Estimated by a model fitted to DFT

Q: What does estimated HSE06 give for the Re_Ga-Si_Ga pair in β-Ga2O3?
A: The binding energy of the complex formed via Re_Ga(0) + Si_Ga(+1) → Re_Ga–Si_Ga(+1) is 0 eV.

Q: What does surrogate HSE06 give for the Ti_Ga substitutional defect directly beside a vacant Ga site in crystalline InGaZnO4, with Ga and Zn ordered in rows?
A: The complex binding energy, Ti_Ga(+1) + v_Ga(-2) → Ti_Ga–v_Ga(-1) is 1.26 eV.

Task: estimate the surrogate HSE06 result for a Be interstitial paired with a Na atom at an interstitial site in m-ZrO2.
Answer: binding energy of the complex formed via Be_i(-1) + Na_i(0) → Be_i–Na_i(-1) 0.74 eV

Q: What does estimated HSE06 give for the Na interstitial with Fe at a site normally held by Al as its nearest neighbour in α-Al2O3?
A: The complex binding energy for total charge -1 is 1.57 eV.

Q: What does ML-predicted HSE06 give for interstitial H paired with Cu substituting for Hf at nearest-neighbour distance in ferroelectric orthorhombic HfO2?
A: The binding energy associated with Cu_Hf(-1) + H_i(+1) → Cu_Hf–H_i(0) is 1.03 eV.

Task: estimate the estimated HSE06 result for the 1NN complex of As substituting for O with the Hf-on-Si substitution in α-quartz SiO2.
Answer: complex binding energy with E_F at mid-gap 0.4 eV

Q: What does estimated HSE06 give for Hf replacing an In atom beside Ga substituting for P in zinc-blende InP?
A: The neutral binding energy is 1.14 eV.

Task: estimate the surrogate HSE06 result for a nearest-neighbor pair of O at a Si site and a Ca_Si substitution in 4H-SiC (space group P63mc).
Answer: binding energy in the neutral charge state 2.81 eV

Task: estimate the ML-predicted HSE06 result for Se on P's site next to interstitial Be in zinc-blende GaP.
Answer: binding energy (Fermi level at the conduction band's bottom) 0.27 eV

Q: What does ML-HSE06 give for P on Si's site next to interstitial vanadium (V, which isn't a vacancy) in diamond cubic Si (space group Fd-3m)?
A: The binding energy of the complex (positive if bound) for P$_{\mathrm{Si}}^{•}$ + vanadium$_{\mathrm{i}}^{•}$ → (P$_{\mathrm{Si}}$–vanadium$_{\mathrm{i}}$)$^{••}$ is -0.3 eV.

Q: What does surrogate HSE06 give for I occupying one O site paired with Y on the Ti sublattice at nearest-neighbour distance in rutile TiO2?
A: The defect-pair binding energy for I_O(+3) + Y_Ti(+1) → I_O–Y_Ti(+4) is 0.54 eV.

Task: estimate the ML-predicted HSE06 result for La on Mo's site next to interstitial O in bulk 2H-MoS2.
Answer: E_B (neutral) 0.5 eV

Q: What does ML-predicted HSE06 give for the 1NN complex of a single Ni atom replacing Zn with one Cu atom in an interstitial position in zinc-blende ZnS?
A: The binding energy (positive if they attract) (between neutral defects) is 1.66 eV.

Task: estimate the ML-estimated HSE06 result for Y occupying one Ga site immediately neighbouring one N atom in an interstitial position in wurtzite GaN.
Answer: binding energy for E_F pinned at mid-gap 0.03 eV

Q: What does estimated HSE06 give for one Y atom in place of a host La atom immediately neighbouring Ti occupying one Al site in rhombohedral LaAlO3?
A: The fixed-charge binding energy for Ti_Al(0) + Y_La(0) → Ti_Al–Y_La(0) is 0.06 eV.

Q: What does ML-HSE06 give for the nearest-neighbour configuration of a single Ca atom replacing Ge and a single Ge vacancy in hexagonal GeO2?
A: The charge-conserving binding energy for Ca_Ge(+1) + v_Ge(0) → Ca_Ge–v_Ge(+1) is 3.76 eV.